1. triclinic CrW₃(PO₄)₆ (P1): ML-r²SCAN+U E(VB) − E(VB−1) in the spin channel of the valence-band maximum 0.046 eV